1. Sr6Ca2HfIrO20 (space group Pm-3m): ML-DFT (r2SCAN) estimated band gap 0.00 eV
2. Li2Se(110) on top of WS2(0001): ML-r²SCAN+rVV10 with HSE06 band edges valence offset (film less substrate) -0.21 eV
3. Ag2HgSiSe4 (space group P1): ML-r²SCAN+D4 bulk modulus 42.9 GPa
4. Mn2V2FeNi4 (space group P-6m2), (11-20) facet: ML-DFT (r2SCAN) adsorption energy of CO by r2SCAN -2.23 eV